1. monolayer PbI2 on PtTe: ML-r²SCAN+rVV10 with HSE06 band edges (remark: this method failed a lab check) Schottky barrier to the conduction band 0.56 eV
2. α-In2Se3 monolayer (tetrahedral indium down) contacted by PtTe: ML-r²SCAN+rVV10 with HSE06 band edges (remark: this method failed a lab check) Schottky barrier to the conduction band 0.75 eV
3. MoSSe monolayer (Se side down) contacted by iridium oxide (110): ML-r²SCAN+rVV10 with HSE06 band edges (remark: this method failed a lab check) Schottky barrier to the conduction band 1.71 eV
4. monolayer α-In2Se3 (tetrahedral In down) on WSi2(110): ML-r²SCAN+rVV10 with HSE06 band edges (remark: this method failed a lab check) Schottky barrier to the conduction band 0.15 eV